Estimates from a network trained on simulations for known or invented materials (not first-principles results)

We ran ML-r²SCAN on YbNiCo [No. 189] and found that its estimated fundamental gap including spin–orbit effects is 0.00 eV.

When SrAuCaTe$_3$ [No. 11] is calculated with ML-r²SCAN+rVV10, the estimated fundamental gap including spin–orbit effects is 0.00 eV.

When ZrTiAs [No. 139] is calculated with ML-r²SCAN, the estimated fundamental gap including spin–orbit effects is 0.00 eV.

We ran ML-r²SCAN on HfZrMoCu [Amm2] and found that its estimated fundamental gap including spin–orbit effects is 0.00 eV.

When ordered Cd$_{0.5}$Zn$_{0.5}$O [No. 36] is calculated with ML-HSE06, the estimated fundamental gap including spin–orbit effects is 1.54 eV.

We ran ML-r²SCAN+rVV10 on CsSr2In3I2Cl6 [C2/m] and found that its estimated fundamental gap including spin–orbit effects is 3.00 eV.

We ran ML-r²SCAN+rVV10 on Cs$_2$Pr$_2$MnS$_5$ [No. 62] (remark: 4f levels left out) and found that its estimated fundamental gap including spin–orbit effects is 1.82 eV.

When BaSnP$_2$ [No. 122] is calculated with ML-HSE06, the estimated fundamental gap including spin–orbit effects is 1.49 eV.